At the ML-r²SCAN with HSE06's shift level, amorphous silicon scandium aluminum yttrium oxide (Sc/(Si+Sc+Al+Y) = 0.11, Al/(Si+Sc+Al+Y) = 0.11, Y/(Si+Sc+Al+Y) = 0.07) (remark: a learned potential made the glass; this method failed a lab check) shows a predicted Tauc gap of 6.40 eV.

According to ML-HSE, the (0001) BaCa₄Te₅ surface (#166) (from the bulk band edges) has an ionization energy of 3.41 eV.

At the ML-r²SCAN level, NbN on AlN(000-1) shows a γ_int of 0.23 J/m².

According to ML-HSE, N on a lattice site in tellurium (Te) (#152) (remark: further charges may be stable) has an acceptor level (0/-) above Ev of 0.02 eV.

At the ML-r²SCAN level, C6H9N7O3 (P-1) shows a shear modulus of elasticity of 7.0 GPa.

At the ML-r²SCAN with HSE06 band edges level, Ho substituting for Zr in Zr₂PuLi₆N₆ (#162) (remark: further charges may be stable; 4f levels left out) shows an acceptor level (0/-) above Ev of 0.26 eV.

At the ML-r²SCAN with HSE06's shift level, amorphous Sb26Ge4Te70 (remark: a learned potential made the glass; this method failed a lab check) shows a predicted Tauc gap of 0.56 eV.

At the ML-r²SCAN level, a V₃Pd/GaN (0001) Schottky contact shows a γ_int of 0.70 J/m².

According to ML-r²SCAN, the Mo_Mg + Mg_Mo antisite pair in Mg₄Mo₂O₉ (#165) (charge: 0) has a site-exchange energy for two neighboring atoms of 1.47 eV.

At the ML-HSE level, Ca4Re6O19 (I23) shows a predicted electronic band gap of 0.05 eV.

At the ML-r²SCAN with HSE06 band edges level, an I self-interstitial in sodium iodate (NaIO₃) (#160) (remark: further charges may be stable) shows a donor level (+/0) above Ev of 2.11 eV.

At the ML-r²SCAN level, the (2 0 1) Pt₅Mg₂ surface (#15) shows a surface energy of 1.57 J/m².